ML-r²SCAN+rVV10 predicts that ordered Cd₀.₂Zn₀.₈Te in P3m1, No. 156 has a mean electron effective mass of 0.126 m_e.
ML-r²SCAN+U gives Na₂CrF₅ in C2/c, No. 15 a mean electron effective mass of 7.5 m_e.
ML-r²SCAN+rVV10 predicts that Rb3NaP3N in Pmna has a mean electron effective mass of 1.01 m_e.
ML-DFT-r2SCAN gives SrNi(SeO3)2 in C2/m a mean electron effective mass of 6.3 m_e.
ML-DFT-r2SCAN gives In₅GaS₆ in P2₁/m, No. 11 a mean electron effective mass of 0.44 m_e.
ML-r²SCAN+U gives Ba₂Mn(PO₄)₂ in I-42d, No. 122 a mean electron effective mass of 0.56 m_e.
ML-r²SCAN+rVV10 gives GdAgTe₂ in P-3m1, No. 164 a mean electron effective mass of 0.65 m_e.
ML-r²SCAN+U+rVV10 predicts that KPbFe₂Cl₈ in P1, No. 1 has a mean electron effective mass of 31 m_e.
ML-r²SCAN+rVV10 gives Li₃ScBr₆ in C2, No. 5 a mean electron effective mass of 4.2 m_e.
ML-DFT-r2SCAN predicts that SrCs₂SiF₈ in P2/m, No. 10 has a mean electron effective mass of 0.53 m_e.
ML-DFT-r2SCAN predicts that BaTiOF₄ in Pbcm, No. 57 has a mean electron effective mass of 5.7 m_e.
ML-DFT-r2SCAN gives NaMgB₉O₁₅ in R3c, No. 161 a mean electron effective mass of 0.65 m_e.
ML-r²SCAN+U gives Ca₂SrSO₆ in R-3m, No. 166 a mean electron effective mass of 0.68 m_e.
ML-DFT-r2SCAN gives NaAsF₆ in R-3, No. 148 a mean electron effective mass of 0.91 m_e.
ML-r²SCAN+rVV10 gives Ag₂MgTiS₄ in I-4, No. 82 a mean electron effective mass of 1.33 m_e.
ML-r²SCAN+rVV10 gives LiTc2AgO4F8 in C222 a mean electron effective mass of 13.4 m_e.
ML-DFT-r2SCAN predicts that C13H21NO3 in P21 has a mean electron effective mass of 7.9 m_e.
ML-r²SCAN+U predicts that SrCoF₄ in Ama2, No. 40 has a mean electron effective mass of 24.9 m_e.
ML-r²SCAN+U predicts that MnTi₂O₆ in Amm2, No. 38 has a mean electron effective mass of 1.16 m_e.
ML-r²SCAN+U predicts that Sb₂XeF₁₆ in P-1, No. 2 has a mean electron effective mass of 9.2 m_e.
ML-r²SCAN+rVV10 predicts that C₅H₁₂N₂O₃ in P2/c, No. 13 has a mean electron effective mass of 3.8 m_e.
ML-DFT-r2SCAN predicts that ordered Cs₀.₅Rb₀.₁₂₅K₀.₃₇₅F in R-3m, No. 166 has a mean electron effective mass of 0.48 m_e.
ML-r²SCAN+rVV10 predicts that BaAgAs in Pa-3, No. 205 has a mean electron effective mass of 0.221 m_e.
ML-DFT-r2SCAN gives PbCuO2 in P63/mmc a mean electron effective mass of 1.09 m_e.